| compound | theory | remark | work of separation [J/m²] |
|---|---|---|---|
| KBr(001) covered by Y(0001) | ML-r2SCAN+rVV10 | this method failed a lab check | 0.41 |
| TaN-ended ε-TaN-structured TaN(0001) covered by Pt(001) | ML-r2SCAN+rVV10 | this method failed a lab check | 2.89 |
| Sb(0001) on W2B(101) (CuAl2 structure) | ML-r2SCAN+rVV10 | this method failed a lab check | 2.23 |
| ReB2(11−20) covered by Re(0001) | ML-r2SCAN+rVV10 | this method failed a lab check | 5.57 |
| TaN-ended Ta2N(11−21) covered by Pb(001) | ML-r2SCAN+rVV10 | this method failed a lab check | 1.84 |
| MoB(112) covered by Nb(110) | ML-r2SCAN+rVV10 | this method failed a lab check | 4.79 |
| Pd2Si(11−21) covered by Ru(0001) | ML-r2SCAN+rVV10 | this method failed a lab check | 4.03 |
| YF3(010) covered by Sb(0001) | ML-r2SCAN+rVV10 | this method failed a lab check | 0.21 |
| brookite-structured TiO2(110) covered by NiAl(110) | ML-r2SCAN+rVV10 | this method failed a lab check | 0.95 |
| In(101) on ZrSi(111) (FeB structure) | ML-r2SCAN+rVV10 | this method failed a lab check | 1.68 |
| Ta-ended Ta2B(001) covered by Pt(111) | ML-r2SCAN+rVV10 | this method failed a lab check | 6.03 |
| BaWO4(001) covered by Pd(111) | ML-r2SCAN+rVV10 | this method failed a lab check | 0.74 |
| TiSi(110) covered by CuZn(110) | ML-r2SCAN+rVV10 | this method failed a lab check | 2.53 |
| C-ended Ti3AlC(001) covered by Os(0001) | ML-r2SCAN+rVV10 | this method failed a lab check | 4.67 |
| LaOCl(001) covered by Tl(0001) | ML-r2SCAN+rVV10 | this method failed a lab check | 0.29 |
| Ti-ended CaTiO3(010) covered by Pb(001) | ML-r2SCAN+rVV10 | this method failed a lab check | 0.50 |
| VB(111) covered by Ir(001) | ML-r2SCAN+rVV10 | this method failed a lab check | 5.75 |
| Na2O(111) covered by Pb(001) | ML-r2SCAN+rVV10 | this method failed a lab check | 0.35 |
| Y2SiO5(001) covered by Zr(0001) | ML-r2SCAN+rVV10 | this method failed a lab check | 1.69 |
| ScB2(10−11) covered by CuPd(110) | ML-r2SCAN+rVV10 | this method failed a lab check | 3.53 |
| C54-structured TiSi2(111) covered by Ti(0001) | ML-r2SCAN+rVV10 | this method failed a lab check | 4.21 |
| TaN-ended Ta2N(10−11) covered by TiAl(101) | ML-r2SCAN+rVV10 | this method failed a lab check | 3.27 |
| TaB(101) covered by Al3Sc(111) | ML-r2SCAN+rVV10 | this method failed a lab check | 3.34 |
| LaScO3(010) covered by Sb(0001) | ML-r2SCAN+rVV10 | this method failed a lab check | 0.79 |